Estimates only: a machine-learned model predicted what each named method would give, and no value below is a calculation or measurement. Some random noise has been added.

For interstitial Ni at the boundary between Si(001) and a film of La (remark: an idealized interface), we find the surrogate r2SCAN interface segregation energy (lowest-energy interface site minus semiconductor bulk site) to be about -1.03 eV.
In the case of one P atom in place of a host Ge atom sitting between the Nb3Ge film and the Ge(110) surface (remark: an idealized interface), the dopant segregation energy from surrogate r2SCAN is -2.21 eV.
Estimated interfacial dopant segregation energy for an extra Fe atom between lattice sites at the plane of contact between LaGa2 (relaxed from COD 8101139) and Ge(001) (remark: an idealized interface) (surrogate r2SCAN): -2.13 eV.
Surrogate r2SCAN predicts the interface segregation energy (referenced to the dopant inside the semiconductor, negative if the best interface site attracts it) for one Fe atom in an interstitial position at the interface of C49-TiSi2 on SiGe(001) (remark: an idealized interface) to be about -2.70 eV.
Surrogate r2SCAN puts the segregation energy (dopant energy at the best interface site minus that inside the semiconductor) for the Pt2Sn3/Si(001) interface with one Ni atom in an interstitial position (remark: an idealized interface) at about -1.11 eV.
With the surrogate r2SCAN functional, the segregation energy (final minus initial energy as the dopant leaves the semiconductor interior for the best interface site) for Te at a site normally held by Ge placed at the NiGa-on-Ge(001) interface (remark: an idealized interface) works out to -2.6 eV.
The interface segregation energy obtained with surrogate r2SCAN for the P_Si substitutional defect at an interface site in the amorphous Zr0.6Tm0.4O1.54N0.17/Si(001) stack (remark: an idealized interface; a learned potential made the glass) is -1.2 eV.
We consider TaSn2 (relaxed from COD 1527604) on Si(001) with an extra Cu atom between lattice sites at the interface (remark: an idealized interface), for which the surrogate r2SCAN bulk-to-interface transfer energy (dopant energy at the best interface site minus that in the semiconductor) is -1.8 eV.
With surrogate r2SCAN, the segregation energy (final minus initial energy as the dopant leaves the semiconductor interior for the best interface site) for the Cr interstitial at the interface of SiGe(001) with an overlayer of Gd (remark: an idealized interface) is about -4.2 eV.
For a system consisting of Al on the Si sublattice at the boundary between Si(111) and a film of Ta5Si3 (remark: an idealized interface), the surrogate r2SCAN bulk-to-interface transfer energy (dopant energy at the best interface site minus that in the semiconductor) is about -1.44 eV.
With surrogate r2SCAN, the interface segregation energy for Se occupying one Si site in the interfacial region of Hf2Cu (relaxed from COD 1524980)/Si(110) (remark: an idealized interface) is -1.8 eV.
As for Ru at an interstitial site located at the Ge(001)/VRh (relaxed from COD 1523175) boundary (remark: an idealized interface), the interface segregation energy with surrogate r2SCAN comes out at -1.59 eV.
Going by surrogate r2SCAN, the solute segregation energy (energy with the dopant at its preferred interface site less that with it in the semiconductor) for Cr at an interstitial site placed at the Ti2Ga3-on-Si(111) interface (remark: an idealized interface) should be about -2.3 eV.
Evaluating the dopant segregation energy (positive if the dopant prefers the semiconductor interior to every interface site) for an interface between Li and Si(111) containing one F atom in an interstitial position (remark: an idealized interface) with surrogate r2SCAN gives about -4.2 eV.
Going by surrogate r2SCAN, the best-site segregation energy (interface minus semiconductor interior) for the Ta5B6/Si(110) heterointerface hosting the S_i defect (remark: an idealized interface) should be about -1.6 eV.
The surrogate r2SCAN number for the energy of segregation (dopant at the optimal interface site minus dopant in the semiconductor) of an extra Ti atom between lattice sites at the plane of contact between amorphous Ta0.8Zr0.2O2.4 and SiGe3(001) (remark: an idealized interface; a learned potential made the glass) is -3.0 eV.
